Machine-learning estimates, not calculations

rhombohedral Ti2O3(0001)/orthorhombic TlAgTe(001) stack | surrogate r2SCAN+rVV10 (remark: this method failed a lab check: work of separation) | work of separation 1.45 J/m²
face-centered cubic Au(111)/orthorhombic ZrPtGe(100) stack | surrogate r2SCAN+rVV10 | work of separation 3.42 J/m²
monoclinic Nb2Se3(10-1)/tetragonal Ti5Se4(100) stack | surrogate r2SCAN+rVV10 | work of separation 0.76 J/m²
P63/mmc Co(10-10) on Pm-3m YPt3(100) | surrogate r2SCAN+rVV10 | work of separation 3.51 J/m²